Machine-learning estimates, not calculations

hexagonal MoP(0001)/hexagonal Re(10-10) stack by ML-predicted r2SCAN+rVV10 => work of separation 5.7 J/m²